Compound, System, Theory, Remark, Result
B-type Sm₂O₃, T = 300 K, ML-DFT (r2SCAN), -, k_L (no isotope scattering) 3.4 W/(m K)
glassy Te₃₄Ge₃₀Sb₂₅Se₁₁, -, ML-r2SCAN+rVV10, a learned potential made the glass, energy of formation ΔE_f 0.04 eV atom⁻¹
V₃Pt in contact with In₂AsP (110), -, ML-r2SCAN with HSE06 band edges, this method failed a lab check, E_c − E_F at the interface -0.05 eV
amorphous Al₂O₃–CdAg interface, -, ML-DFT (r2SCAN), a learned potential made the glass, unrelaxed W_sep 0.53 J/m^2